tetragonal LaNbRh2Al [I-4m2, no. 119]; ML-r2SCAN meta-GGA; (ρλ)_max (worst transport axis) 21.6 ×10⁻¹⁶ Ω m²
monoclinic AgCd3(CO3)4 [C2, no. 5]; ML-r²SCAN and HSE06; magnitude of the piezoelectric charge constant under hydrostatic pressure 0.95 pC/N